Values estimated by a neural network for real and hypothetical materials

crystal, theory, work of adhesion W_adh for rigid separation [J m-2]
monolayer Sb2Te3 on RuAl(110), ML-r²SCAN+rVV10, 2.36
h-BN monolayer/In (101), ML-r²SCAN+rVV10, 0.30
α-In2Se3 monolayer (tetrahedral In down)/NiSi2 (110), ML-r²SCAN+rVV10, 0.33
MoS2 monolayer/RuAl (110), ML-r²SCAN+rVV10, 1.64